# Learned estimates of DFT results for materials that may not exist

According to ML-r2SCAN+rVV10, a film of orthorhombic GeS(100) on monoclinic As2Te3(001) (remark: this method failed a lab check) has a work of separation of 0.32 J/m². According to ML-r2SCAN+rVV10, a film of tetragonal TiH2(101) on monoclinic NbSb2(10-1) (remark: this method failed a lab check) has a work of separation of 1.10 J/m². According to ML-r2SCAN+rVV10, a film of cubic Si(110) on tetragonal ThOS(001), fit 2 (remark: this method failed a lab check) has a work of separation of 1.02 J/m². According to ML-r2SCAN+rVV10, a film of monoclinic BiVO4(010) on orthorhombic BaSiN2(010) (remark: this method failed a lab check) has a work of separation of 0.75 J/m². At the ML-r2SCAN+rVV10 level, a film of α-Pt2Si(101) on cubic CaS(100) (remark: this method failed a lab check) shows a work of separation of 0.98 J/m². At the ML-r2SCAN+rVV10 level, I4/mmm Pt2Si(100) on I4/mcm CuAl2(101), fit 2 (remark: this method failed a lab check) shows a work of separation of 3.12 J/m². At the ML-r2SCAN+rVV10 level, a film of cubic LaN(100) on bcc W(110) (remark: this method failed a lab check) shows a work of separation of 2.40 J/m². At the ML-r2SCAN+rVV10 level, a film of body-centered tetragonal In(101) on trigonal Co2AlSi2(11-20) (remark: this method failed a lab check) shows a work of separation of 1.79 J/m². According to ML-r2SCAN+rVV10, a film of rhombohedral BaTiO3(11-20) on cubic SrO(100) (remark: this method failed a lab check) has a work of separation of 0.65 J/m². According to ML-r2SCAN+rVV10, I4/mmm Ba4As2O(001) on R-3c Ga2O3(0001) (remark: this method failed a lab check) has a work of separation of 1.72 J/m². According to ML-r2SCAN+rVV10, a film of α-MoGe2(001) on cubic BaSnO3(100) (remark: this method failed a lab check) has a work of separation of 2.18 J/m². At the ML-r2SCAN+rVV10 level, a film of D022 NbGa3(001) on tetragonal TaO2(101), fit 3 (remark: this method failed a lab check) shows a work of separation of 2.25 J/m².